# Learned estimates of DFT results for known or invented materials (not simulated directly)

According to ML-r2SCAN+rVV10 with HSE06 band edges, Pm-3m ZrRh3(110) on Cmce BaSiN2(010) (remark: this method failed a lab check) has a barrier height ΦBp of 1.59 eV. At the ML-r2SCAN+rVV10 with HSE06 band edges level, the Zn(0001)/Cu2CdSiTe4(103) interface (remark: this method failed a lab check) shows a barrier height ΦBp of 0.58 eV. At the ML-r2SCAN+rVV10 with HSE06 band edges level, the ScPd3(100)/Dy2O3(110) interface (remark: this method failed a lab check; 4f levels left out) shows a barrier height ΦBp of 4.12 eV. According to ML-r2SCAN+rVV10 with HSE06 band edges, the YRh2(111)/BaNb2O6(021) interface (remark: this method failed a lab check) has a barrier height ΦBp of 4.09 eV.